ML-estimated C11 of Mo3Sb5.7Te1.3 at 300 K: 164 GPa